crystal; symmetry; method; remark; result
β-Al1.5In0.25Ga0.25O3/β-Al1.25In0.25Ga0.5O3 on β-Al0.5Ga1.5O3(010); -; an ML model of a dielectric-dependent hybrid + SOC; this method failed a lab check; barrier height for holes going from β-Al1.5In0.25Ga0.25O3 to β-Al1.25In0.25Ga0.5O3 -0.05 eV
Na4HgO3; #9; ML-r²SCAN+U; -; predicted band gap 1.92 eV